compound, theory, remark, static dielectric constant ε0
a-InSnGaOx (In:Sn:Ga = 75:16:9), ML-r2SCAN, a learned potential made the glass, 16
a-Te0.47Ge0.31Se0.22, ML-r2SCAN, a learned potential made the glass, 19
a-Al0.64Mg0.18P0.1Si0.08O1.55, ML-r2SCAN, a learned potential made the glass, 8
amorphous Si49As5Te46, ML-r2SCAN, a learned potential made the glass, 12
amorphous Si72Ta28 oxynitride with 39% N, ML-r2SCAN, a learned potential made the glass, 9
amorphous Ge24S22Se28Te26, ML-r2SCAN, a learned potential made the glass, 11
amorphous 31.7In₂O₃-27Al₂O₃-41.3SnO₂ (mol%), ML-r2SCAN, a learned potential made the glass, 13
a-Nb0.54La0.34Si0.12O2.1, ML-r2SCAN, a learned potential made the glass, 20